Surrogate-model predictions

Q: What does ML-estimated r2SCAN+rVV10 give for R-3 ScCl3(0001) on R-3 Ba2BiSbO6(0001)?
A: The W_sep is 0.3 J m⁻².

Q: What does ML-estimated r2SCAN+rVV10 give for a film of CuZn(110) on lanthanum gallate (010) (orthorhombic perovskite type) (remark: this method failed a lab check: a work of adhesion's change between two substrates)?
A: The W_sep is 1.8 J m⁻².

Q: What does ML-estimated r2SCAN+rVV10 give for LaPd₃(100) [Pm-3m] on top of MgAu(100) [Pm-3m]?
A: The W_sep is 3.1 J m⁻².

Q: What does ML-estimated r2SCAN+rVV10 give for MgMoN₂(10-10) [P6₃/mmc] on top of germanium telluride (11-20) [R3m]?
A: The W_sep is 1.3 J m⁻².